A fitted model's guesses for known or invented materials.

ML-r2SCAN+rVV10 with HSE06 band edges gives Sr(111)/Mg-terminated KMgF$_{3}$(001) an n-type Schottky barrier of 2.0 eV.

ML-r2SCAN+rVV10 with HSE06 band edges predicts that Re(0001) on YTaO4(010) (M′-fergusonite structure) has an n-type Schottky barrier of 1.2 eV.

ML-r2SCAN+rVV10 with HSE06 band edges predicts that NiAl(110)/ZnO(10$\bar{1}$0) has an n-type Schottky barrier of -0.1 eV.

ML-r2SCAN+rVV10 with HSE06 band edges gives CuAu(101)/KBr(001) an n-type Schottky barrier of 2.6 eV.